Machine-learning estimates, not calculations

When a Hf5Ge3(10-11) [P6_3/mcm]/CdS(110) [F-43m] junction is calculated with ML-estimated r2SCAN+rVV10 (remark: this method failed a lab check: work of separation), the work of separation is 1.95 J m⁻².
We ran ML-estimated r2SCAN+rVV10 on a Zr2Ni(110) [I4/mcm]/CsICl2(01-12) [R-3m] junction (remark: this method failed a lab check: work of separation) and found that its work of separation is 2.75 J m⁻².
When Li(110) on Mg-ended KMgF3(001) (cubic perovskite structure) is calculated with ML-estimated r2SCAN+rVV10 (remark: this method failed a lab check: a work of adhesion's change between two substrates), the work of separation is 0.59 J m⁻².
When a Pt2Si(112) [I4/mmm]/LiTl(100) [Pm-3m] junction is calculated with ML-estimated r2SCAN+rVV10, the work of separation is 2.41 J m⁻².
We ran ML-estimated r2SCAN+rVV10 on P63/mmc VP(10-10) on Fm-3m YSb(100) and found that its work of separation is 1.16 J m⁻².
When the Pb(001)/Zr-terminated ZrB2(0001) interface is calculated with ML-estimated r2SCAN+rVV10 (remark: this method has passed no lab check, and failed one on pairs that react), the work of separation is 2.48 J m⁻².
We ran ML-estimated r2SCAN+rVV10 on a Cr3Si(100) [Pm-3n]/BaAu2P4(001) [Fddd] junction (remark: this method failed a lab check: work of separation) and found that its work of separation is 3.27 J m⁻².
When a W(100) [Im-3m]/LaP(100) [Fm-3m] junction is calculated with ML-estimated r2SCAN+rVV10 (remark: this method failed a lab check: work of separation), the work of separation is 2.74 J m⁻².
We ran ML-estimated r2SCAN+rVV10 on a NiS(10-11) [R3m]/LaRh(010) [Cmcm] junction and found that its work of separation is 2.7 J m⁻².
When a Co2Al9(001) [P2_1/c]/Ni3P(100) [I-4] junction is calculated with ML-estimated r2SCAN+rVV10, the work of separation is 3.54 J m⁻².
We ran ML-estimated r2SCAN+rVV10 on a Nb4AlC3(0001) [P6_3/mmc]/HfW2(110) [Fd-3m] junction and found that its work of separation is 4.67 J m⁻².
When a ZrGe2(010) [Cmcm]/TaN(10-11) [P-62m] junction is calculated with ML-estimated r2SCAN+rVV10, the work of separation is 2.94 J m⁻².
We ran ML-estimated r2SCAN+rVV10 on Fm-3m Ac(111) on P-62m CaAgAs(0001) (remark: this method failed a lab check: work of separation) and found that its work of separation is 1.04 J m⁻².
When a WC(10-11) [P-6m2]/Cu3TaSe4(110) [P-43m] junction is calculated with ML-estimated r2SCAN+rVV10 (remark: this method failed a lab check: work of separation), the work of separation is 1.73 J m⁻².
When a VRh3(100) [Pm-3m]/RuP2(101) [Pnnm] junction is calculated with ML-estimated r2SCAN+rVV10 (remark: this method failed a lab check: work of separation), the work of separation is 4.32 J m⁻².
When a Sc4C3(110) [I-43d]/BaTiO3(110) [P4mm] junction is calculated with ML-estimated r2SCAN+rVV10, the work of separation is 2.15 J m⁻².